Values estimated by a neural network for materials that may not exist (not calculations).

formula & method & remark & E$_{form}$ [eV/atom] \\
\hline
amorphous As64La36 oxynitride with 36% N & ML-r2SCAN meta-GGA & a learned potential made the glass & -1.9 \\
amorphous Sb26Ge6S44Te24 & ML-r²SCAN+D3 & a learned potential made the glass & -0.1 \\
amorphous Si73La27 oxynitride with 8% N & ML-r2SCAN meta-GGA & a learned potential made the glass & -3.0 \\
aluminum lanthanum silicon oxide glass (La/(Al+La+Si) = 0.25, Si/(Al+La+Si) = 0.02) & ML-r2SCAN meta-GGA & a learned potential made the glass & -3.3 \\
Te-S-Ge-Si-As glass (27 at.% S, 11 at.% Ge, 9 at.% Si and 7 at.% As, balance Te) & ML-r²SCAN+D3 & a learned potential made the glass & -0.1 \\
magnesium titanium silicon oxide glass (Ti/(Mg+Ti+Si) = 0.32, Si/(Mg+Ti+Si) = 0.24) & ML-r2SCAN meta-GGA & a learned potential made the glass & -3.0 \\
SiSrON glass (33.2 at.% Si, 3.7 at.% Sr, 49.2 at.% O and 13.9 at.% N) & ML-r2SCAN meta-GGA & a learned potential made the glass & -2.5 \\
amorphous Mg69Y31 oxynitride with 34% N & ML-r2SCAN meta-GGA & a learned potential made the glass & -2.2 \\
SiScAlLaON glass (17.2 at.% Si, 12.1 at.% Sc, 6.6 at.% Al, 3.1 at.% La, 48.1 at.% O and 12.8 at.% N) & ML-r2SCAN meta-GGA & a learned potential made the glass & -2.8 \\
AlSiON glass (22.6 at.% Al, 17.8 at.% Si, 39.9 at.% O and 19.7 at.% N) & ML-r2SCAN meta-GGA & a learned potential made the glass & -2.3 \\
amorphous Ge34Si21Se28S17 & ML-r²SCAN+D3 & a learned potential made the glass & -0.2 \\
amorphous As79Y21 oxide & ML-r2SCAN meta-GGA & a learned potential made the glass & -2.2 \\
Se-Ge-Si glass (20 at.% Ge and 15 at.% Si, balance Se) & ML-r²SCAN+D3 & a learned potential made the glass & -0.3 \\
silicon magnesium lanthanum oxide glass (Mg/(Si+Mg+La) = 0.45, La/(Si+Mg+La) = 0.08) & ML-r2SCAN meta-GGA & a learned potential made the glass & -3.0 \\
amorphous Ta70La14Y11Si5 oxide & ML-r2SCAN meta-GGA & a learned potential made the glass & -3.1 \\
amorphous Si89Sr11 oxide & ML-r2SCAN meta-GGA & a learned potential made the glass & -3.0 \\
lanthanum silicon magnesium titanium oxide glass (Si/(La+Si+Mg+Ti) = 0.16, Mg/(La+Si+Mg+Ti) = 0.15, Ti/(La+Si+Mg+Ti) = 0.04) & ML-r2SCAN meta-GGA & a learned potential made the glass & -3.4 \\
silicon magnesium oxide glass (Mg/(Si+Mg) = 0.28) & ML-r2SCAN meta-GGA & a learned potential made the glass & -2.9 \\
silicon aluminum magnesium oxide glass (Al/(Si+Al+Mg) = 0.37, Mg/(Si+Al+Mg) = 0.15) & ML-r2SCAN meta-GGA & a learned potential made the glass & -3.0 \\
LaSiON glass (18.5 at.% La, 18.5 at.% Si, 59.2 at.% O and 3.8 at.% N) & ML-r2SCAN meta-GGA & a learned potential made the glass & -3.3 \\
amorphous Ge76Y21Ti3 oxynitride with 12% N & ML-r2SCAN meta-GGA & a learned potential made the glass & -2.2 \\
silicon tantalum aluminum titanium oxide glass (Ta/(Si+Ta+Al+Ti) = 0.31, Al/(Si+Ta+Al+Ti) = 0.13, Ti/(Si+Ta+Al+Ti) = 0.11) & ML-r2SCAN meta-GGA & a learned potential made the glass & -3.0 \\
S-As-Si glass (14 at.% As and 3 at.% Si, balance S) & ML-r²SCAN+D3 & a learned potential made the glass & 0.0 \\
silicon tantalum aluminum oxide glass (Ta/(Si+Ta+Al) = 0.21, Al/(Si+Ta+Al) = 0.16) & ML-r2SCAN meta-GGA & a learned potential made the glass & -2.9 \\
lanthanum scandium silicon oxide glass (Sc/(La+Sc+Si) = 0.3, Si/(La+Sc+Si) = 0.15) & ML-r2SCAN meta-GGA & a learned potential made the glass & -3.5 \\
amorphous Si55Al45 oxynitride with 40% N & ML-r2SCAN meta-GGA & a learned potential made the glass & -2.2 \\
S-Sb-Ga-Te glass (30 at.% Sb, 15 at.% Ga and 6 at.% Te, balance S) & ML-r²SCAN+D3 & a learned potential made the glass & -0.3 \\
aluminum silicon titanium oxide glass (Al$_{0.78}$Si$_{0.14}$Ti$_{0.08}$O$_{1.61}$) & ML-r2SCAN meta-GGA & a learned potential made the glass & -3.1 \\
Ge-S-Sb glass (42 at.% S and 5 at.% Sb, balance Ge) & ML-r²SCAN+D3 & a learned potential made the glass & -0.1 \\
yttrium aluminum silicon titanium oxide glass (Al/(Y+Al+Si+Ti) = 0.32, Si/(Y+Al+Si+Ti) = 0.12, Ti/(Y+Al+Si+Ti) = 0.05) & ML-r2SCAN meta-GGA & a learned potential made the glass & -3.5 \\
silicon magnesium yttrium oxide glass (Mg/(Si+Mg+Y) = 0.28, Y/(Si+Mg+Y) = 0.2) & ML-r2SCAN meta-GGA & a learned potential made the glass & -3.1 \\
amorphous Si45Se11S44 & ML-r²SCAN+D3 & a learned potential made the glass & -0.4 \\